Learned estimates of DFT results for known or invented materials:

compound, theory, remark, static dielectric constant
amorphous C35B33Si32 (density 2.629 g/cm³), ML-r²SCAN, a learned potential made the glass, 14.9
amorphous Hf37Zr33Si20Ta10 oxide, ML-r²SCAN, a learned potential made the glass, 16.1
amorphous Mo53Al47 oxynitride with 50% N, ML-r²SCAN, a learned potential made the glass, 17.3
amorphous 81HfO2–14ZrO2–5SrO (mol%), ML-r²SCAN, a learned potential made the glass, 19.4